SrLa2CoS5 (space group I4/mcm) by ML-r²SCAN → predicted direct band gap deformation potential ∂Eg,dir/∂ln V 2.1 eV
Co8Ag2Ge (space group Immm) by ML-r²SCAN → spectral reflectance R(λ) at 550 nm 61 %
Al(SI4)2 (space group C2/m) by ML-r²SCAN+U+rVV10 → bulk modulus under hydrostatic loading 9 GPa
SnPtAl4 (space group Cmcm) by ML-r²SCAN → DOS at the Fermi level 0.27 per eV per atom
LaVCo3Cu4 (space group I4/mmm) by ML-r²SCAN → abs. cross section per particle volume (small sphere in water, 400–700 nm) 13 μm²/μm³
Fe2NiAg9Pd9O24 (space group C2) by ML-r²SCAN+U → d(log moment)/d(log volume) 0.1
Pt3Al2Ga (space group P-3m1) by ML-r²SCAN → ε″ (interband, 5 eV) 6.3
Sr3Mn2ZrO9 (space group P-3m1) by ML-r²SCAN+U → hole eff. mass (ab plane) 2.3 mₑ
SO (space group Cc) by ML-r²SCAN+rVV10 → theoretical density 2.2 g/cm³
TiRuPtPd (space group I-4m2) by ML-r²SCAN → smallest principal Drude plasma energy ħω_p 4.1 eV
CsNpS2 (space group P63/mmc) by ML-r²SCAN+rVV10 shifted to the HSE06 gap → refractive index along the c axis at 589 nm 2.3
HfTiN2 (space group I41/amd) by ML-r²SCAN → elastic constant C33 542 GPa
CrSiO3 (space group R-3) by ML-r²SCAN+rVV10 → vib. free energy (1000 K) -110 meV per atom
Ce3HgBr7 (space group P3m1) by ML-r²SCAN+rVV10 → spacing between the uppermost valence band and the next one of like spin 0.01 eV
Sb (0001) on a MgAl2O4 (001) substrate by ML-r²SCAN+rVV10 (remark: this method failed a lab check) → effective work of adhesion min(W_sep, 2γ_metal) 0.31 J/m2